Q: What does ML-DFT-r2SCAN give for trigonal Ta3Nb8MoO24(10-12) in P-31m, No. 162?
A: The ionization potential (IP) is 4.5 eV.

Task: estimate the ML-DFT-r2SCAN result for the (120) surface of Sr4CdO5 in I4.
Answer: ionization potential (IP) 3.8 eV

Q: What does ML-r²SCAN+rVV10 give for the (010) surface of CNS2F5 in P-1?
A: The ionization potential (IP) is 7.4 eV.

Task: estimate the ML-DFT-PBEsol result for the (110) surface of MgZn4Se5 in Cmc21.
Answer: ionization potential (IP) 6.1 eV

Task: estimate the ML-r²SCAN+rVV10 result for the (116) surface of MgCd3Te4 in P-4m2.
Answer: ionization potential (IP) 5.7 eV

Q: What does ML-DFT-r2SCAN give for monoclinic LaGd3Ta12O36(010) in Cm, No. 8?
A: The ionization potential (IP) is 6.7 eV.

Task: estimate the ML-DFT-r2SCAN result for the (001) surface of LaScSe3 in Cmcm.
Answer: ionization potential (IP) 5.5 eV

Q: What does ML-DFT-r2SCAN give for triclinic Ba3Al3N5(10-1) in P-1, No. 2?
A: The ionization potential (IP) is 1.8 eV.

Q: What does ML-DFT-r2SCAN give for orthorhombic LiAl5O2N4(010) in Pmc21, No. 26?
A: The ionization potential (IP) is 5.2 eV.

Q: What does ML-DFT-r2SCAN give for monoclinic CsYS2(010) in C2/c, No. 15?
A: The ionization potential (IP) is 4.4 eV.

Q: What does ML-DFT-r2SCAN give for the (110) surface of BeTa2SiO8 in I-4m2?
A: The ionization potential (IP) is 8.2 eV.

Q: What does ML-DFT-r2SCAN give for monoclinic LuMgZrN3(20-1) in Cc, No. 9?
A: The ionization potential (IP) is 4.0 eV.

Q: What does ML-r²SCAN+U+rVV10 give for monoclinic Ni3ZrO5(100) in Pc, No. 7?
A: The ionization potential (IP) is 5.7 eV.

Task: estimate the ML-DFT-r2SCAN result for hexagonal Ba2BeSiF2(0001) in P63/mmc, No. 194.
Answer: ionization potential (IP) 1.8 eV

Q: What does ML-r²SCAN+rVV10 give for rhombohedral ZnAl2S4(11-20) in R3, No. 146?
A: The ionization potential (IP) is 6.5 eV.

Q: What does ML-DFT-r2SCAN give for monoclinic Ag4Sc3Ga(SeO4)8(20-1) in C2/m, No. 12?
A: The ionization potential (IP) is 6.3 eV.